Estimates for ideal, clean interfaces

## I4/mcm CuAl2(110) on Pm-3m Ti3AlN(100)
ML-estimated r²SCAN+rVV10 results
W_sep: 2.64 J/m²

## Ca3SiO(110) covered by Ag2MoO4(111)
ML-estimated r²SCAN+rVV10 results
W_sep: 1.67 J/m²

## Mo2GaC(0001) covered by LaTe(100)
ML-estimated r²SCAN+rVV10 results
W_sep: 2.26 J/m²

## Ag2F(01-11) covered by TiO(201)
ML-estimated r²SCAN+rVV10 results
W_sep: 2.8 J/m²

## Fm-3m ZrB12(100) on P-62m TaN(10-11)
ML-estimated r²SCAN+rVV10 results
W_sep: 3.41 J/m²

## Pm-3m ScRh3(100) on P6/mmm LaZn5(0001)
ML-estimated r²SCAN+rVV10 results
W_sep: 4.15 J/m²

## Sr3BiN(100) covered by V3Si(100)
ML-estimated r²SCAN+rVV10 results
remark: this method failed a lab check: work of separation
W_sep: 2.08 J/m²

## HfN(100) covered by ZrAl3(001)
ML-estimated r²SCAN+rVV10 results
W_sep: 2.13 J/m²

## Fe(100) covered by ScSb(100)
ML-estimated r²SCAN+rVV10 results
W_sep: 3.26 J/m²

## P6/mmm SrPd5(0001) on Pnma GdGaO3(110)
ML-estimated r²SCAN+rVV10 results
remark: this method failed a lab check: work of separation
W_sep: 1.8 J/m²

## Ti2InN(0001) covered by Fe(110)
ML-estimated r²SCAN+rVV10 results
W_sep: 5.02 J/m²

## Pd16S7(110) covered by cubic TaN(100)
ML-estimated r²SCAN+rVV10 results
W_sep: 2.53 J/m²

## SrHg(110) covered by LaNi2(100)
ML-estimated r²SCAN+rVV10 results
W_sep: 1.69 J/m²

## HfSi(001) covered by TaRu(111)
ML-estimated r²SCAN+rVV10 results
W_sep: 3.72 J/m²

## NiAl(110)–ZnF2(100) interface
ML-estimated r²SCAN+rVV10 results
remark: this method has passed no lab check, and failed one on pairs that react
W_sep: 0.77 J/m²

## BaMg2P2(0001) covered by CdF2(111)
ML-estimated r²SCAN+rVV10 results
W_sep: 1.04 J/m²

## TaBO4(110) covered by Ta2N(0001)
ML-estimated r²SCAN+rVV10 results
remark: this method failed a lab check: work of separation
W_sep: 3.17 J/m²

## Nb(111) covered by monoclinic MoO2(010)
ML-estimated r²SCAN+rVV10 results
W_sep: 3.41 J/m²

## K(110) covered by Pt2B(0001)
ML-estimated r²SCAN+rVV10 results
W_sep: 1.58 J/m²

## I41/amd TbPO4(110) on P-3m1 MgAl2C2(0001)
ML-estimated r²SCAN+rVV10 results
W_sep: 1.3 J/m²

## cubic BN(111)B covered by BaI2(001)
ML-estimated r²SCAN+rVV10 results
W_sep: 0.8 J/m²

## OsP2(101) covered by LaOCl(001)
ML-estimated r²SCAN+rVV10 results
W_sep: 0.7 J/m²

## Pm-3m BaNbO3(110) on Pnma SrRuO3(010)
ML-estimated r²SCAN+rVV10 results
W_sep: 1.48 J/m²

## monoclinic BiVO4(11-1) covered by K(110)
ML-estimated r²SCAN+rVV10 results
remark: this method failed a lab check: work of separation
W_sep: 1.08 J/m²

## Nd(0001) covered by Co2Si(001)
ML-estimated r²SCAN+rVV10 results
W_sep: 3.46 J/m²

## Ag5SbS4(110) covered by Pd4Se(110)
ML-estimated r²SCAN+rVV10 results
remark: this method failed a lab check: work of separation
W_sep: 2.03 J/m²

## MgSiN2(010) covered by YAg(110)
ML-estimated r²SCAN+rVV10 results
remark: this method failed a lab check: work of separation
W_sep: 1.85 J/m²

## V(110)–MoC(10−11) interface
ML-estimated r²SCAN+rVV10 results
remark: this method has passed no lab check, and failed one on pairs that react
W_sep: 5.15 J/m²

## I-42d ZnSnP2(101) on Fm-3m AgBr(110)
ML-estimated r²SCAN+rVV10 results
W_sep: 0.83 J/m²

## Pm-3m YbIn(100) on P63/mmc CuScO2(11-20)
ML-estimated r²SCAN+rVV10 results
remark: this method failed a lab check: work of separation
W_sep: 1.34 J/m²

## P42/nmc HfO2(001) on R-3 ZnTiO3(0001)
ML-estimated r²SCAN+rVV10 results
W_sep: 0.9 J/m²

## Sr2TiO4(001) covered by TaN(10-11) [P-6m2]
ML-estimated r²SCAN+rVV10 results
remark: this method failed a lab check: work of separation
W_sep: 2.61 J/m²